Estimated by a model fitted to DFT

When Be on Hf's site next to interstitial Cu in monoclinic HfO2 (P21/c) is calculated with estimated HSE06, the defect-pair binding energy for Be_Hf(-2) + Cu_i(-1) → Be_Hf–Cu_i(-3) is 0.76 eV. When the Ca_In-W_Zn complex in crystalline InGaZnO4, with Ga and Zn ordered in rows is calculated with estimated HSE06, the binding energy of the pair in charge state +2 is 0.93 eV.